Estimated by a model fitted to DFT

InGaZnO4 (P2/m, No. 10), defect pair of a K-for-Zn substitution and a Re-for-Zn substitution, atomically ordered alloy by estimated hybrid DFT (HSE06) (remark: shallow levels aren't counted) → ε(+/0) − E_v 2.94 eV